A fitted model's guesses

Calculations on NiFe₃Sb₄ (space group Pm, No. 6) with ML-r²SCAN yield a Poisson ratio of 0.230.
Calculations on MnCrLaC₂ (space group I4̄m2, No. 119) with ML-r²SCAN yield a Poisson ratio of 0.274.